Rough figures, taken from calculations and perturbed at random

{"formula": "monoclinic HfO2", "case": "Zr on Hf's site next to interstitial Cu", "xc": "approximate HSE06", "CBM-referenced depth of ε(+1/-1) [eV]": 1.29}
{"formula": "zinc-blende InP", "case": "Be_In-C_P pair", "xc": "approximate HSE06", "remark": "Be_In–C_P(+3) has rearranged away from the named sites", "+3/-1 level, VBM-referenced [eV]": 0.36}
{"formula": "3C-SiC", "case": "C replacing a Si atom next to a N atom occupying a C site", "xc": "approximate HSE06", "neutral-state association energy [eV]": 1.11}
{"formula": "GeO2", "sg": "P42/mnm", "case": "vanadium migration by the interstitial mechanism, rutile, charge +2, unpaired electrons: 3", "xc": "approximate DFT-HSE06", "migration barrier (along [0 0 1]) [eV]": 1.4}
{"formula": "bixbyite In2O3", "case": "complex of C substituting for O and a Ti atom occupying an In site", "xc": "approximate HSE06", "remark": "C_O–Ti_In(+7) has rearranged away from the named sites; the host may rearrange around C_O–Ti_In(+7); C_O–Ti_In(+7) may not be converged; the host may rearrange around C_O–Ti_In(+5); C_O–Ti_In(+5) may not be converged", "transition level above valence band (+7/+5) [eV]": 0.82}
{"formula": "diamond", "case": "B_C-Sn_C complex", "xc": "approximate HSE06", "transition level above valence band (+1/0) [eV]": 1.26}
{"formula": "Si2N2O", "sg": "Cmc21", "case": "Cr migration by the interstitial mechanism, orthorhombic, charge +1, unpaired electrons: 5", "xc": "approximate r2SCAN", "activation energy for migration (along [0 0 1]) [eV]": 0.4}
{"formula": "hexagonal La2O3", "case": "one O atom in an interstitial position as a nearest neighbour of the O_i defect", "xc": "approximate HSE06", "binding energy of the pair in charge state -2 [eV]": 0.52}
{"formula": "Hf0.5Zr0.5O2 in hafnia's polar orthorhombic form, with Hf and Zr in alternate (001) planes", "case": "Ti occupying one Hf site directly beside the Sc-on-Hf substitution", "xc": "approximate HSE06", "energy of the -1/-2 transition below the conduction band bottom [eV]": 1.34}
{"formula": "Si", "sg": "Fd-3m", "case": "0 state of Co_i, diamond-cubic, unpaired electrons: 1", "xc": "approximate HSE06", "migration barrier (in all three dimensions) [eV]": 0.03}
{"formula": "Y3Al5O12", "case": "K_i^+1, garnet", "xc": "approximate HSE06", "remark": "1 of the search's elastic bands or relaxations gave no result, which could hide a lower path", "kinetic barrier to long-range diffusion (in all three dimensions) [eV]": 1.13}
{"formula": "molybdenite (MoS2)", "sg": "P63/mmc", "case": "vacancy on the Mo site beside a Se atom occupying a S site", "xc": "approximate HSE06", "energy lowering upon pairing, Se_S(0) + v_Mo(-1) → Se_S–v_Mo(-1) [eV]": 0.11}
{"formula": "α-Al2O3", "case": "C in place of one O atom beside substitutional C on the Al sublattice", "xc": "approximate HSE06", "remark": "a level of C_Al–C_O may be missing", "binding energy (positive if they attract) (C_Al(+1) + C_O(+2) → C_Al–C_O(+3)) [eV]": 4.33}
{"formula": "wurtzite GaN", "case": "B on Ga's site next to a vacancy of N", "xc": "approximate HSE06", "binding energy at E_F = the valence band's top [eV]": 1.48}
{"formula": "LaAlO3", "sg": "R-3c", "case": "F migration by the interstitial mechanism, rhombohedral, charge +1", "xc": "approximate r2SCAN", "remark": "r2SCAN's barrier changed by +0.34 eV from the smaller supercell to the larger, so it may not be converged in the cell's size; At the highest saddle the closed shell isn't the lowest electronic state", "kinetic barrier to long-range diffusion (within the (0 0 1) plane) [eV]": 2.53}
{"formula": "zircon (ZrSiO4)", "case": "Al_Si-La_Zr complex", "xc": "approximate HSE06", "position of the -1/-2 level above the VBM [eV]": 0.74}
{"formula": "wurtzite AlN", "case": "Mg_Al-Zn_Al complex", "xc": "approximate HSE06", "pair binding energy at total charge +1 [eV]": 0.36}
{"formula": "beta-Ga2O3", "sg": "C2/m", "case": "1NN complex of N at a site normally held by O with one Al atom in place of a host Ga atom", "xc": "approximate HSE06", "remark": "Al_Ga–N_O(+4) has rearranged away from the named sites; Al_Ga–N_O(+3) has rearranged away from the named sites; the host may rearrange around Al_Ga–N_O(+4)", "+4/+3 thermodynamic level (from VBM) [eV]": 1.09}
{"formula": "bixbyite Sc2O3", "case": "N_O-V_Sc complex", "xc": "approximate HSE06", "-3/-4 level relative to the VBM [eV]": 3.92}
{"formula": "wurtzite ZnO", "case": "Ga substituting for Zn as a nearest neighbour of the H_i defect", "xc": "approximate HSE06", "complex binding energy for total charge +2 [eV]": -0.41}
{"formula": "rutile TiO2", "sg": "P42/mnm", "case": "single Nb atom replacing Ti in the first coordination shell of Ga occupying one Ti site", "xc": "approximate HSE06", "remark": "sensitive to the host's soft mode", "position of the +1/0 level above the VBM [eV]": 0.58}
{"formula": "rock-salt MgO", "case": "Al_Mg-B_Mg pair", "xc": "approximate HSE06", "remark": "Al_Mg–B_Mg(-1) has rearranged away from the named sites; Al_Mg–B_Mg(-3) can rearrange into a lower defect; Al_Mg–B_Mg(-3) has rearranged away from the named sites; the host may rearrange around Al_Mg–B_Mg(-3); some electrons of Al_Mg–B_Mg(-3) may be the host's own; Al_Mg–B_Mg can rearrange into a lower defect", "transition level above valence band (-1/-3) [eV]": 6.23}
{"formula": "CuAu-I ordered InGaAs2", "sg": "P-4m2", "case": "Te on As's site next to a vacancy of In, an ordered alloy", "xc": "approximate HSE06", "remark": "v_In can rearrange into a lower defect", "charge-neutral pair binding energy [eV]": 1.38}
{"formula": "zinc-blende CdTe", "sg": "F-43m", "case": "complex of a Cl_Te substitution and gallium in place of one cadmium atom", "xc": "approximate HSE06", "energy lowering upon pairing, Cl_Te(+1) + Ga_Cd(+1) + 2 e⁻ → Cl_Te–Ga_Cd(0) [eV]": 0.02}
{"formula": "α-quartz SiO2", "case": "hydrogen atom at an interstitial site beside tin substituting for silicon", "xc": "approximate HSE06", "complex binding energy, Sn_Si(0) + H_i(0) → Sn_Si–H_i(0) [eV]": 1.7}